Machine-learning estimates, not calculations

{"compound": "zinc-blende AlAs", "system": "Sn_Al-Ti_Al complex", "method": "surrogate HSE06", "binding energy, neutral complex from neutral partners [eV]": 0.54}
{"compound": "InGaZnO4", "space_group": "P2/m", "system": "lithium in place of one zinc atom next to a Ti_Ga substitution, an ordered alloy", "method": "ML-estimated HSE06", "fixed-charge binding energy (q = +1) [eV]": 0.1}
{"compound": "β-Si3N4", "system": "Fe occupying one Si site as a nearest neighbour of Al on the Si sublattice", "method": "ML-estimated HSE06", "binding energy of the complex formed via Al_Si(0) + Fe_Si(0) → Al_Si–Fe_Si(0) [eV]": 0.53}
{"compound": "2H-MoS2", "space_group": "P63/mmc", "system": "Mn_Mo-Ta_Mo complex", "method": "ML-estimated HSE06", "pair binding energy (Mn_Mo(0) + Ta_Mo(-1) → Mn_Mo–Ta_Mo(-1)) [eV]": -0.05}
{"compound": "zinc-blende InP", "system": "Mg_In substitutional defect and As substituting for In side by side", "method": "estimated HSE06", "fixed-charge binding energy (q = 0) [eV]": 0.35}
{"compound": "zinc-blende GaSb", "space_group": "F-43m", "system": "nearest-neighbor pair of Sr at a Ga site and O substituting for Sb", "method": "ML-HSE06", "binding energy for E_F pinned at the conduction band's bottom [eV]": 1.14}
{"compound": "rhombohedral LaAlO3", "space_group": "R-3c", "system": "Br-on-O substitution and N on the O sublattice on neighbouring sites", "method": "estimated HSE06", "association energy for Br_O(+2) + N_O(+4) → Br_O–N_O(+6) [eV]": -0.25}
{"compound": "zinc-blende GaP", "space_group": "F-43m", "system": "nearest-neighbor pair of a Li atom at an interstitial site and In in place of one Ga atom", "method": "ML-predicted HSE06", "E_B (neutral) [eV]": 0.06}
{"compound": "α-quartz SiO2", "system": "Br replacing an O atom beside an Al_Si substitution", "method": "surrogate HSE06", "binding energy (positive if they attract) (Al_Si(+1) + Br_O(+1) → Al_Si–Br_O(+2)) [eV]": 1.13}
{"compound": "ZB GaAs", "system": "Si at a site normally held by Ga adjacent to In at a site normally held by Ga", "method": "ML-predicted HSE06", "complex binding energy for total charge +1 [eV]": 0.02}
{"compound": "germanium", "system": "Si on Ge's site next to Sr on Ge's site", "method": "surrogate HSE06", "fixed-charge binding energy for Si_Ge(0) + Sr_Ge(-1) → Si_Ge–Sr_Ge(-1) [eV]": 0.17}
{"compound": "3C-SiC", "space_group": "F-43m", "system": "complex of one B atom in place of a host C atom and Ge occupying one Si site at nearest-neighbour separation", "method": "surrogate HSE06", "binding energy (positive if they attract) (between neutral defects) [eV]": 0.2}
{"compound": "diamond cubic Si", "space_group": "Fd-3m", "system": "complex of an interstitial N atom and one Ga atom in place of a host Si atom at nearest-neighbour separation", "method": "ML-estimated HSE06", "binding energy at E_F = mid-gap [eV]": 0.86}
{"compound": "hexagonal BN", "system": "K interstitial beside a Sc_B substitution", "method": "ML-estimated HSE06", "complex binding energy, Sc_B(-1) + K_i(0) → Sc_B–K_i(-1) [eV]": 2.15}
{"compound": "wurtzite GaN", "space_group": "P63mc", "system": "Sr at a site normally held by Ga next to the Sn-on-Ga substitution", "method": "estimated HSE06", "binding energy for all-neutral constituents [eV]": 2.97}
{"compound": "2H-WS2", "space_group": "P63/mmc", "system": "nearest-neighbour configuration of the C_S substitutional defect and one C atom in place of a host S atom", "method": "estimated HSE06", "binding energy (attraction positive) for C_S(-1) + C_S(-1) → C_S–C_S(-2) [eV]": 0.2}